Task: estimate the ML-r2SCAN+rVV10 result for non-crystalline ZrO2-WO3-SiO2 (39 mol% WO3 and 2 mol% SiO2, balance ZrO2) (remark: a learned potential made the glass).
Answer: mass per unit volume 5.66 g cm⁻³

Q: What does ML-r²SCAN give for amorphous Ir85Co15 (remark: a learned potential made the glass)?
A: The mass per unit volume is 15.56 g cm⁻³.

Q: What does ML-r2SCAN+rVV10 give for non-crystalline SrO-SiO2 (26 mol% SiO2, balance SrO) (remark: a learned potential made the glass)?
A: The mass per unit volume is 4.15 g cm⁻³.

Q: What does ML-r²SCAN give for a-Pd71P19Ba10 (remark: a learned potential made the glass)?
A: The mass per unit volume is 8.01 g cm⁻³.

Task: estimate the ML-r2SCAN+rVV10 result for non-crystalline Al2O3-doped BaO (21.2 mol% Al2O3) (remark: a learned potential made the glass).
Answer: mass per unit volume 4.90 g cm⁻³

Task: estimate the ML-r²SCAN result for a-Ta54W32Zr14 (remark: a learned potential made the glass).
Answer: mass per unit volume 15.10 g cm⁻³

Q: What does ML-r2SCAN+rVV10 give for amorphous Sb19Ge4Te69S8 (remark: a learned potential made the glass)?
A: The mass per unit volume is 5.60 g cm⁻³.

Q: What does ML-r2SCAN+rVV10 give for non-crystalline Al2O3-Lu2O3-ZrO2 (29.5 mol% Lu2O3 and 9.5 mol% ZrO2, balance Al2O3) (remark: a learned potential made the glass)?
A: The mass per unit volume is 5.45 g cm⁻³.

Task: estimate the ML-r2SCAN+rVV10 result for non-crystalline Se56Ba25Te19 (remark: a learned potential made the glass).
Answer: mass per unit volume 5.12 g cm⁻³

Task: estimate the ML-r2SCAN+rVV10 result for amorphous Ba56Ta23Hf21 oxide (remark: a learned potential made the glass).
Answer: mass per unit volume 6.60 g cm⁻³

Q: What does ML-r2SCAN+rVV10 give for non-crystalline Al2O3-K2O-SrO (30.5 mol% SrO and 14.4 mol% K2O, balance Al2O3) (remark: a learned potential made the glass)?
A: The mass per unit volume is 3.05 g cm⁻³.

Task: estimate the ML-r2SCAN+rVV10 result for non-crystalline SnO2-ZnO-ZrO2 (33 mol% ZnO and 13 mol% ZrO2, balance SnO2) (remark: a learned potential made the glass).
Answer: mass per unit volume 6.20 g cm⁻³

Task: estimate the ML-r2SCAN+rVV10 result for non-crystalline Ga2O3-SrO-B2O3 (37.4 mol% SrO and 11.4 mol% B2O3, balance Ga2O3) (remark: a learned potential made the glass).
Answer: mass per unit volume 4.54 g cm⁻³

Q: What does ML-r2SCAN+rVV10 give for non-crystalline HfO2-Lu2O3-Al2O3-Nb2O5 (20 mol% Lu2O3, 19.3 mol% Al2O3 and 8.9 mol% Nb2O5, balance HfO2) (remark: a learned potential made the glass)?
A: The mass per unit volume is 7.48 g cm⁻³.

Q: What does ML-r2SCAN+rVV10 give for non-crystalline La0.61Hf0.39O1.07N0.42 (remark: a learned potential made the glass)?
A: The mass per unit volume is 7.41 g cm⁻³.

Q: What does ML-r2SCAN+rVV10 give for non-crystalline Zr0.54Ba0.46O0.63N0.61 (remark: a learned potential made the glass)?
A: The mass per unit volume is 5.28 g cm⁻³.